Estimates, from a fitted model

For each compound: ML-estimated Poisson's ratio; ML-estimated volume modulus [gigapascals]
K1 P2 Pt2 Zn1, 0.31, 85
Ba5 Cd1 In6 Se15, 0.28, 34.2
Cs6Nb2Ag4GeSe12, 0.29, 18.8
Cd2 Tl1 (P-62m, No. 189), 0.42, 43.2
CsH12C6N2, 0.32, 9.8
SbGaPt (P-62m), 0.34, 124
Nd2TiNbYO9, 0.28, 141
Ho2 O7 Sr1 Ta1 (Cmcm, No. 63), 0.25, 145
H4 Zr1 (P4_2/m, No. 84), 0.26, 86
HfC2, 0.25, 216
F2, 0.27, 4.01
Cl2H8C5N4, 0.30, 11.2
Tb0.75Dy0.25Fe6Sn6, 0.25, 110
Si0.8Ni0.2, 0.26, 133
O7 Sb1 Tm2 Yb1, 0.27, 170
Ti0.99Zr0.01C0.91, 0.18, 241